Estimates, from a fitted model

Columns: ML-estimated linear thermal expansion coefficient [ppm/K]; ML-estimated energy of formation [eV/atom]; ML-estimated fusion temperature [K]; ML-estimated rigidity [gigapascals]; ML-estimated volume per atom [Å³]
In8S7.776Te0.324 | 15.3, -0.68, 1112, 20.5, 23.7
InMg3N2 | 16.2, -0.65, 1383, 53, 14.01
Sr2Co3Cu4W3O18 | 10.8, -1.88, 1565, 56, 11.25
Ru0.7Fe0.3O2 (P42/mnm) | 6.5, -1.23, 1570, 89, 10.33
Cu10S11 | 13.7, -0.28, 1052, 24.5, 16.73
Ba0.39Sr0.61MoO4 | 12.2, -2.68, 1707, 31.0, 15.24
Be3Al2Ge6O18 (P6/mcc, #192) | 0.7, -2.46, 1854, 64, 12.10
Y3SbO7 | 9.0, -3.32, 2352, 89, 13.09
SmGdH6 | 13.8, -0.62, 1327, 47.2, 10.31
Rb24Si136 (Fd-3m, #227) | 8.6, -0.09, 1245, 50.0, 20.8
YCO3Br | 12.9, -2.48, 1301, 26.6, 16.03
Al2PbO5 | 7.9, -2.50, 1772, 79, 11.12
Fe7.84Cd0.16N | 9.6, -0.01, 1410, 71, 11.53
Ca3PtS2(LaS3)2 | 15.1, -1.96, 1586, 30.5, 22.4
Sr2MnO3 | 12.5, -2.74, 1993, 60, 15.06
AgAlSe4Zn2 (I-42m, #121) | 7.2, -0.78, 1374, 23.5, 23.3
Sr0.05Ba0.95O2 (I4/mmm) | 24.8, -2.22, 1545, 35.1, 16.51
Y2.91Sr0.09GaO6 (Cmc21) | 10.3, -3.53, 2265, 67, 13.41
Zr2H2C4Se | 14.1, -0.49, 1217, 24.6, 13.60
Co2Os2O7 | 6.8, -1.21, 1560, 80, 10.35
SrLa2WSe7 | 13.5, -1.57, 1467, 22.9, 26.2
B0.96Ni0.04N | 4.6, -1.23, 1756, 119, 8.93
Sn4Rh | 14.9, -0.30, 968, 38.1, 22.7
Fe1.78Cu0.22O3 | 9.3, -1.63, 1600, 70, 10.10
Ca3Cr2(SiSe4)3 | 11.9, -1.08, 1232, 21.3, 24.4
RuO3 | 9.7, -0.81, 1042, 61, 11.71
CsBr0.6F0.4 | 42.0, -2.38, 855, 8.6, 35.5
CsV(HO2)2 | 26.1, -1.90, 732, 10.0, 15.31
CsLi3Br4 | 45.4, -1.89, 792, 9.6, 27.9
Sb2Os0.95Ru0.05 (Pnnm) | 8.4, -0.07, 1516, 90, 21.1
IrF4 | 17.9, -1.48, 594, 16.1, 12.98
Mg0.92Zn0.08O | 11.6, -3.02, 2513, 119, 9.35